Estimates, from a fitted model

Columns: ML-estimated Debye temperature [kelvin]; ML-estimated fusion temperature [K]; ML-estimated formation enthalpy [eV/atom]; ML-estimated shear modulus [GPa]
TaTiYNbH 286 1600 -0.19 49.5
CeAuBi2 154 1300 -0.67 25.5
V2CoN 567 1900 -0.69 124
TaSe1.58Te0.42 177 1500 -0.8 25.7
Mo4Ga20V 291 1000 -0.16 56
Ca0.2Sr0.8Ni1.97As2 257 1400 -0.69 32.9
MgV2Ga4 400 1300 -0.20 68
In2CuS4 252 1200 -0.64 23.6
Rb3SbS3 158 910 -1.1 7.7
Ta3AuB3 442 2600 -0.64 157
ErBiSe 185 1600 -1.3 30.9
K0.03Ta0.2Nb0.8Se2 213 1600 -1.0 26.1
Ca2RhO4 434 1800 -2.3 49.8
Ag8SiSe6 (Pna21) 151 1100 -0.23 12.3
LaEuGa4Ge3Ru 272 1300 -0.62 46.3
La3Ni3Sb4 263 1600 -1.0 39.0